ML-HSE06 + SOC predicts that a ZnCdS (Zn content 43.75%)/In$_{0.0625}$Al$_{0.9375}$As$_{0.75}$P$_{0.25}$ heterostructure on Al$_{0.9375}$Ga$_{0.0625}$As(001) has an estimated bandgap of In$_{0.0625}$Al$_{0.9375}$As$_{0.75}$P$_{0.25}$ of 2.0 eV.